Crystal  Space group  Case  Method  Remark  Result
Cr3Ir/amorphous HfSiO4 stack  -  -  ML-r2SCAN meta-GGA  a learned potential made the glass  unrelaxed work of separation 1.69 J/m²
BaTh2GeNb2O12(241) slab  C2/c  from the bulk band edges  ML-HSE06 hybrid DFT  -  ionization potential 7.95 eV
crystalline NbTaC2/amorphous HfO2 stack  -  -  ML-r2SCAN meta-GGA  a learned potential made the glass  unrelaxed work of separation 1.80 J/m²
Y5In2Bi  I4/mcm  -  ML-r2SCAN meta-GGA  -  predicted band gap 0.00 eV
CsScSe2  R3m  Vac_Se  ML-DD-RSH-CAM  further charges may be stable  transition level above valence band (0/-1) 2.71 eV
CdSe(110) (F-43m)/Co2MnGa(110) (Fm-3m) junction  -  -  ML-r2SCAN+rVV10  this method failed a lab check  work of separation 1.83 J/m²
ScZr15Si16  Cm  -  ML-r2SCAN meta-GGA  -  shear modulus 94 GPa
LaNiC2  Pmc21  -  ML-r2SCAN meta-GGA  -  predicted band gap 0.00 eV
AgZn2InSe4  I41/a  absolute temperature 300 K  ML-r2SCAN meta-GGA  -  isotopically pure lattice thermal conductivity 1.56 W/(m K)
Ba2NbN3  Ama2  -  ML-r2SCAN meta-GGA  -  bulk modulus 70 GPa
Ir2GaSe5F  Pnma  -  ML-r2SCAN+rVV10  -  predicted band gap 0.89 eV
Ta2Te3(20-1) (C2/m)/SrWO4(001) (I41/a) junction  -  -  ML-r2SCAN+rVV10  this method failed a lab check  work of separation 0.29 J/m²
Mg2Ga3Si2PdO11(10-12) slab  P3m1  from the bulk band edges  ML-r2SCAN meta-GGA  -  ionization potential 5.35 eV
V(110)/ML MoSSe (Se side down)  -  -  ML-r2SCAN+rVV10 with HSE06 band edges  this method failed a lab check  electron barrier 0.97 eV
LiSbO3  P-1  at 300 K  ML-r2SCAN meta-GGA  -  isotopically pure lattice thermal conductivity 7.4 W/(m K)
La2TiTaN5  Cmc21  -  ML-r2SCAN meta-GGA  -  bulk modulus 155 GPa
ZnFe9CoCu8(211) slab  I4/mmm  -  ML-r2SCAN meta-GGA  -  work function 4.39 eV
CrSeI  P3m1  -  ML-r2SCAN+rVV10  -  energy of formation -0.74 eV per atom
TiNb2O4(001) slab  P-1  -  ML-r2SCAN meta-GGA  -  work function 3.56 eV
Pd7AgAs2  I4/mmm  -  ML-r2SCAN meta-GGA  -  plasma frequency 4.55 eV
KTi2Cl7  P21/m  -  ML-r2SCAN+U+rVV10  -  predicted band gap 1.79 eV
Zn0.25Cd0.75S/Zn0.8125Cd0.1875Se on Ge(110)  -  -  ML-HSE06+SOC  this method failed a lab check  electron barrier from the first layer into the second 0.38 eV
Pt(111)/ZrO2-ended BaZrO3(001)  -  -  ML-r2SCAN+rVV10 with HSE06 band edges  -  electron barrier 2.50 eV
ZnWSiN4(111) slab  P4122  -  ML-r2SCAN meta-GGA  -  surface energy 1.54 J/m²